These calculated values have been blurred a little, so none is exact.

The approximate r²SCAN data give the complex binding energy (Al_Zr⁰ + Ga_Zr⁰ -> (Al_Zr-Ga_Zr)⁰, isolated defects minus complex) for an Al–Ga defect pair (AlZr–GaZr) in monoclinic zirconium(IV) oxide as 1.34 eV.
The short answer is that the approximate HSE06 shift of the VBO and CBO (Al0.5Ga0.5As − GaAs) for the Al0.5Ga0.5As/GaAs(001) heterojunction with an interfacial Cl interstitial (1.56×10¹⁴ atoms/cm²) is about 0.04 eV.
In this work, the complex binding energy (Si_Zr²⁻ + Ta_Zr⁰ -> (Si_Zr-Ta_Zr)²⁻, isolated defects minus complex) for Si on Zr's site next to Ta on Zr's site in monoclinic ZrO2 (P21/c) (remark: some electrons of Si_Zr–Ta_Zr(-2) may be the host's own; some electrons of Si_Zr(-2) may be the host's own) at the approximate r²SCAN level is 0.8 eV.
We consider As on Si's site next to Sb on Si's site in diamond cubic Si (Fd-3m), for which the approximate r²SCAN (1+/0) defect level above the top of the valence band is 0.18 eV.
The table lists the approximate r²SCAN migration barrier for 3D percolation for migration of the N_Si–Va_Si pair in 3C-carborundum (q=-1, unpaired electrons: 2) as about 6.02 eV.
For a system consisting of a Sn–H defect pair (Sn_In–H_i) in zinc-blende indium monophosphide (F-43m), the approximate r²SCAN (2+/0) defect level above the top of the valence band is 0.6 eV.
With approximate r²SCAN, the Qd for migration of the Nb_Au–Va_Au pair in fcc gold is about 1.8 eV.
